Estimates for ideal, clean interfaces

We ran ML-predicted r2SCAN+rVV10 on Cu(001) bonded to RhSi(001) (remark: this method has passed no lab check, and failed one on pairs that react) and found that its work of separation is 2.86 J/m².
When MgAs$_4$(100) [P4$_1$2$_1$2] on a La$_2$Si$_2$O$_7$(001) [P2$_1$/c] substrate is calculated with ML-predicted r2SCAN+rVV10, the work of separation is 1.19 J/m².
When ZrO$_2$(001) [P4$_2$/nmc] on a La$_2$SiO$_5$(100) [P2$_1$/c] substrate is calculated with ML-predicted r2SCAN+rVV10, the work of separation is 1.74 J/m².
When Ni$_3$B(001) [Pnma] on a Sr$_2$NBr(0001) [R$\bar{3}$m] substrate is calculated with ML-predicted r2SCAN+rVV10 (remark: this method failed a lab check: work of separation), the work of separation is 0.69 J/m².
When Pm-3m SrTl(100) on F-43m InSb(100) is calculated with ML-predicted r2SCAN+rVV10 (remark: this method failed a lab check: work of separation), the work of separation is 1.39 J/m².
We ran ML-predicted r2SCAN+rVV10 on W$_2$B(211) [I4/mcm] on a Zr$_5$Al$_3$C(10$\bar{1}$0) [P6$_3$/mcm] substrate and found that its work of separation is 4.21 J/m².
When Hf$_2$Ge(101) [I4/mcm] on a NiGe(011) [Pnma] substrate is calculated with ML-predicted r2SCAN+rVV10, the work of separation is 2.76 J/m².
We ran ML-predicted r2SCAN+rVV10 on SrHfO$_3$(101) [Pnma] on a CsCl(100) [Pm$\bar{3}$m] substrate and found that its work of separation is 0.69 J/m².
When Ag$_2$BaSnS$_4$(100) [I222] on a SrCuAs(0001) [P6$_3$/mmc] substrate is calculated with ML-predicted r2SCAN+rVV10, the work of separation is 1.12 J/m².
When CuAu(110) [P4/mmm] on a SnF$_4$(001) [I4/mmm] substrate is calculated with ML-predicted r2SCAN+rVV10 (remark: this method failed a lab check: work of separation), the work of separation is 0.49 J/m².
When W(110) [Pm$\bar{3}$n] on a GeAsSe(001) [Pnna] substrate is calculated with ML-predicted r2SCAN+rVV10 (remark: this method failed a lab check: work of separation), the work of separation is 2.61 J/m².
We ran ML-predicted r2SCAN+rVV10 on Pm-3m LuMg(100) on P212121 GeF2(100) (remark: this method failed a lab check: work of separation) and found that its work of separation is 3.81 J/m².
When Pnma NiSi(111) on Pm-3m TbMg(100) is calculated with ML-predicted r2SCAN+rVV10, the work of separation is 3.5 J/m².
We ran ML-predicted r2SCAN+rVV10 on Al(100) [Fm$\bar{3}$m] on a CdBr$_2$(0001) [P6$_3$mc] substrate (remark: this method failed a lab check: work of separation) and found that its work of separation is 0.22 J/m².
We ran ML-predicted r2SCAN+rVV10 on YPt$_2$(111) [Fd$\bar{3}$m] on a CoSn$_2$(110) [I4/mcm] substrate and found that its work of separation is 2.78 J/m².
When CoB(110) [Pnma] on a Bi$_2$OS$_2$(001) [P4/nmm] substrate is calculated with ML-predicted r2SCAN+rVV10 (remark: this method failed a lab check: work of separation), the work of separation is 1.2 J/m².
When FeSe$_2$(010) [Pnnm] on a Ba$_3$P$_2$O$_8$(0001) [R$\bar{3}$m] substrate is calculated with ML-predicted r2SCAN+rVV10, the work of separation is 0.32 J/m².
We ran ML-predicted r2SCAN+rVV10 on Fm-3m Ac(111) on Cmcm LaRh(001) and found that its work of separation is 2.01 J/m².
When Hf(0001) [P6$_3$/mmc] on a RbHoO$_2$(10$\bar{1}$4) [R$\bar{3}$m] substrate is calculated with ML-predicted r2SCAN+rVV10 (remark: this method failed a lab check: work of separation), the work of separation is 1.64 J/m².
When Nb$_3$S$_4$(10$\bar{1}$0) [P6$_3$/m] on a Pd$_3$Sn(110) [Pm$\bar{3}$m] substrate is calculated with ML-predicted r2SCAN+rVV10, the work of separation is 1.94 J/m².
When YPt$_3$(111) [Pm$\bar{3}$m] on a Ti$_2$O(01$\bar{1}$1) [P$\bar{3}$m1] substrate is calculated with ML-predicted r2SCAN+rVV10, the work of separation is 3.5 J/m².
We ran ML-predicted r2SCAN+rVV10 on Rh(100) [Fm$\bar{3}$m] on a KNO$_3$(11$\bar{2}$0) [R3m] substrate (remark: this method failed a lab check: work of separation) and found that its work of separation is 0.77 J/m².
When Co(111) [Fm$\bar{3}$m] on a CuAl$_2$(110) [I4/mcm] substrate is calculated with ML-predicted r2SCAN+rVV10, the work of separation is 3.71 J/m².
When Fd-3m Bi2Ru2O7(100) on P4/mmm TlAlF4(001) is calculated with ML-predicted r2SCAN+rVV10 (remark: this method failed a lab check: work of separation), the work of separation is 0.9 J/m².
We ran ML-predicted r2SCAN+rVV10 on monoclinic PrCuS2(001) covered by trigonal Ag2F(01-11) (remark: this method failed a lab check: work of separation) and found that its work of separation is 1.18 J/m².
When Zr$_3$Te(101) [I$\bar{4}$] on an InN(11$\bar{2}$0) [P6$_3$mc] substrate is calculated with ML-predicted r2SCAN+rVV10 (remark: this method failed a lab check: work of separation), the work of separation is 2.75 J/m².
We ran ML-predicted r2SCAN+rVV10 on ErSb(100) [Fm$\bar{3}$m] on a CdSe(100) [F$\bar{4}$3m] substrate (remark: this method failed a lab check: work of separation) and found that its work of separation is 0.95 J/m².
We ran ML-predicted r2SCAN+rVV10 on Fd-3m YNi2(100) on Fm-3m K2SnCl6(100) (remark: this method failed a lab check: work of separation) and found that its work of separation is 2.06 J/m².
When Fm-3m PmPo(100) on Fddd TiGe2(111) is calculated with ML-predicted r2SCAN+rVV10, the work of separation is 1.17 J/m².
We ran ML-predicted r2SCAN+rVV10 on R-3c LaCuO3(01-12) on Im-3m Ta(110) and found that its work of separation is 7.75 J/m².
We ran ML-predicted r2SCAN+rVV10 on Cmcm CrB(010) on P63/mmc Pt2Si3(0001) and found that its work of separation is 4.12 J/m².
We ran ML-predicted r2SCAN+rVV10 on TaSe$_3$(001) [P2$_1$/m] on a BaGeF$_6$(01$\bar{1}$2) [R$\bar{3}$m] substrate (remark: this method failed a lab check: work of separation) and found that its work of separation is 0.25 J/m².